Machine-learning estimates for known or invented materials (not simulated directly).

The (001) surface of Sb3AsTe6 (P21/m) (from the bulk band edges) was studied in ML-hybrid DFT (HSE06), where its ionization potential (IP) equals 4.73 eV.

The (010) surface of Cu2HgSiS4 (Pmn21) (from the bulk band edges) was studied in ML-hybrid DFT (HSE06), where its ionization potential (IP) equals 5.77 eV.

Within ML-hybrid DFT (HSE06), a (112)-oriented surface of MgCoSe₂ (P4̄m2, no. 115) (from the bulk band edges) is found to have an ionization potential (IP) of 6.56 eV.

A (110)-oriented surface of SnTiO₃ (P4mm, no. 99) (from the bulk band edges) was studied in ML-hybrid DFT (HSE06), where its ionization potential (IP) equals 5.87 eV.

Within ML-hybrid DFT (HSE06), a (110)-oriented surface of Mg₄Sb₂Te (I4̄2d, no. 122) (from the bulk band edges) is found to have an ionization potential (IP) of 4.95 eV.

The (013) surface of ZnNi4O5 (Immm) (from the bulk band edges) was studied in ML-hybrid DFT (HSE06), where its ionization potential (IP) equals 5.59 eV.

Within ML-r²SCAN+rVV10, a (102̄)-oriented surface of TlGaTe₂ (C2, no. 5) (from the bulk band edges) is found to have an ionization potential (IP) of 5.00 eV.

A (010)-oriented surface of AgZrF₅ (Immm, no. 71) (from the bulk band edges) was studied in ML-DFT (r2SCAN), where its ionization potential (IP) equals 7.08 eV.

The (10-10) surface of CaNb4O11 (P6322) (from the bulk band edges) was studied in ML-hybrid DFT (HSE06), where its ionization potential (IP) equals 8.21 eV.

Within ML-hybrid DFT (HSE06), a (112̄0)-oriented surface of ScInSe₃ (R3m, no. 160) (from the bulk band edges) is found to have an ionization potential (IP) of 5.85 eV.

A (001)-oriented surface of ordered MgSe₀.₂S₀.₈ (C2/m, no. 12) (from the bulk band edges) was studied in ML-hybrid DFT (HSE06), where its ionization potential (IP) equals 6.28 eV.

A (210)-oriented surface of K₂PbO₃ (Pnma, no. 62) (from the bulk band edges) was studied in ML-hybrid DFT (HSE06), where its ionization potential (IP) equals 5.54 eV.

Within ML-r²SCAN+rVV10, a (101̄1)-oriented surface of ordered Ba₀.₅Ca₀.₅AgP (P3̄m1, no. 164) (from the bulk band edges) is found to have an ionization potential (IP) of 2.37 eV.

Within ML-DFT (r2SCAN), the (113) surface of Cu2ZnTiO4 (C2/m) (from the bulk band edges) is found to have an ionization potential (IP) of 4.97 eV.

Within ML-DFT (r2SCAN), a (101̄2)-oriented surface of RbScMo₂O₈ (P3̄m1, no. 164) (from the bulk band edges) is found to have an ionization potential (IP) of 8.08 eV.

Within ML-hybrid DFT (HSE06), a (100)-oriented surface of Co₄B₆O₁₃ (I4̄3m, no. 217) (from the bulk band edges) is found to have an ionization potential (IP) of 8.43 eV.

A (203)-oriented surface of Ba₃InSb₃ (Cmce, no. 64) (from the bulk band edges) was studied in ML-hybrid DFT (HSE06), where its ionization potential (IP) equals 3.38 eV.

Within ML-hybrid DFT (HSE06), a (0001)-oriented surface of Ni₃N₆O₁₁ (P3̄m1, no. 164) (from the bulk band edges) is found to have an ionization potential (IP) of 7.30 eV.

Within ML-DFT (r2SCAN), a (100)-oriented surface of AgVO₂(SeO₃) (Pbcm, no. 57) (from the bulk band edges) is found to have an ionization potential (IP) of 6.06 eV.

A (112̄0)-oriented surface of Zn₂GaMoO₅ (R3m, no. 160) (from the bulk band edges) was studied in ML-hybrid DFT (HSE06), where its ionization potential (IP) equals 5.13 eV.

Within ML-r²SCAN+U, a (103̄)-oriented surface of NaMn₃O₆ (Pm, no. 6) (from the bulk band edges) is found to have an ionization potential (IP) of 6.02 eV.

Within ML-hybrid DFT (HSE06), a (331)-oriented surface of α-CaF₂ (from the bulk band edges) is found to have an ionization potential (IP) of 8.93 eV.

A (110)-oriented surface of Na₄SeO₅ (I4/m, no. 87) (from the bulk band edges) was studied in ML-hybrid DFT (HSE06), where its ionization potential (IP) equals 5.02 eV.

Within ML-DFT (r2SCAN), a (100)-oriented surface of Sr₄Zr₃O₁₀ (I4/mmm, no. 139) (from the bulk band edges) is found to have an ionization potential (IP) of 4.69 eV.

Within ML-r²SCAN+U, the (0001) surface of RaMnF6 (R-3m) (from the bulk band edges) is found to have an ionization potential (IP) of 8.84 eV.

Within ML-r²SCAN+rVV10, the (011) surface of RbSmZnTe3 (Cmcm) (from the bulk band edges) (remark: 4f levels left out) is found to have an ionization potential (IP) of 5.14 eV.

Within ML-hybrid DFT (HSE06), a (131)-oriented surface of Y₂Te₃ (C2/m, no. 12) (from the bulk band edges) is found to have an ionization potential (IP) of 5.20 eV.

Within ML-hybrid DFT (HSE06), a (001)-oriented surface of CaCuMn₂Tc₄O₁₂ (Immm, no. 71) (from the bulk band edges) is found to have an ionization potential (IP) of 5.10 eV.

A (211̄)-oriented surface of CaTe₂F₁₀ (C2/c, no. 15) (from the bulk band edges) was studied in ML-DFT (r2SCAN), where its ionization potential (IP) equals 8.30 eV.

Within ML-DFT (r2SCAN), a (172)-oriented surface of Pb₂ClF₃ (Cmcm, no. 63) (from the bulk band edges) is found to have an ionization potential (IP) of 6.98 eV.

Within ML-hybrid DFT (HSE06), the (101) surface of Ba3Lu2NbInSeO8 (P4/mmm) (from the bulk band edges) is found to have an ionization potential (IP) of 2.98 eV.

Within ML-hybrid DFT (HSE06), a (010)-oriented surface of Cs₂Se₃ (Cmc2₁, no. 36) (from the bulk band edges) is found to have an ionization potential (IP) of 3.87 eV.